Estimates, from a fitted model

Ni3B2H18I6N8 has an ML-estimated optical refractive index of 1.9. C2H7O4N4S0.2Se0.8Cl has an ML-estimated optical refractive index of 1.7. LiSi2BiO6 has an ML-estimated optical refractive index of 1.8.